ML-HSE06 gives the point defect Sr(Ag) in tetragonal AgGa2AsSe2 [I-4m2] (remark: further charges may be stable) a (+1/0) defect level above the top of the valence band of 0.91 eV.
ML-r²SCAN+rVV10 with HSE06 band edges predicts that the point defect Ag(Rb) in cubic RbH [Fm-3m] (remark: further charges may be stable) has a (+1/0) defect level above the top of the valence band of 0.90 eV.
ML-r²SCAN with HSE06 band edges predicts that Si on Ta's site in Sr2Ta2O7 [Fd-3m] (remark: further charges may be stable) has a (+1/0) defect level above the top of the valence band of 0.56 eV.
ML-HSE06 gives the point defect Mg(Cu) in monoclinic Cu2In2SeS3 [C2] (remark: further charges may be stable) a (+1/0) defect level above the top of the valence band of 1.06 eV.
ML-HSE06 gives the point defect F(O) in orthorhombic Ga2O3 [Pbcn] (remark: further charges may be stable) a (+1/0) defect level above the top of the valence band of 4.35 eV.
ML-r²SCAN with HSE06 band edges gives the point defect O(N) in triclinic BaGa3ON3 [P1] (remark: further charges may be stable) a (+1/0) defect level above the top of the valence band of 2.96 eV.
ML-HSE06 predicts that the point defect As(S) in cubic HfS2 [Pa-3] (remark: further charges may be stable) has a (+1/0) defect level above the top of the valence band of 0.80 eV.
ML-HSE06 gives interstitial In in LiInS2 [I-42d] (remark: further charges may be stable) a (+1/0) defect level above the top of the valence band of 3.06 eV.
ML-r²SCAN with HSE06 band edges predicts that the point defect Pr(Pt) in cooperite (PtS) (remark: further charges may be stable; 4f levels left out) has a (+1/0) defect level above the top of the valence band of 1.58 eV.
ML-DD-RSH-CAM predicts that the point defect Pd(Ge) in orthorhombic Sn3GeO8 [Immm] (remark: further charges may be stable) has a (+1/0) defect level above the top of the valence band of 1.06 eV.
ML-r²SCAN with HSE06 band edges predicts that the point defect N(P) in monoclinic Sr2Zn2P3 [C2/m] (remark: further charges may be stable) has a (+1/0) defect level above the top of the valence band of 0.05 eV.
ML-r²SCAN with HSE06 band edges predicts that the point defect S(i) in rhombohedral La3MgAlS7 [R-3] (remark: further charges may be stable) has a (+1/0) defect level above the top of the valence band of 0.66 eV.